Estimates, from a fitted model

ML-estimated average atomic volume [Å³ per atom]:
Hf4NRu2 is 16.35
AuPSr is 22.8
Ca5Cl3Cs3O19Si7 is 16.38
GaAg0.15Cu0.85Se2 is 22.2
RbNa2Al2B3O9 is 12.49
Li2Si2SrZn2 is 19.30
NdNaSe2O6 is 14.94
Hf2O7Sm2 is 13.51
CCl3La3N is 23.0
Cs3ZnH5 is 24.0
Al2Te3Y is 29.1
Zn1.29Hg0.001O0.709 is 13.63
Br3H6LuO9S6 is 16.36
Cl2H6NiO6Pt5 (P-1, No. 2) is 12.35
P212121 LaH5Se2O8 is 11.92
H9MoO4N3 is 9.24
CaLaO6SrY (Pc, No. 7) is 15.15
Ag5Ba2S6Sm is 23.3
W2P2O7 is 12.49
Mo7O28WZr3 is 16.17
Al3P3H9C2.7Pd0.3NO14 is 10.52
BiO6PSr2 is 15.11
BBi2IO4 is 17.09
CaZn5P3HCO16 is 11.22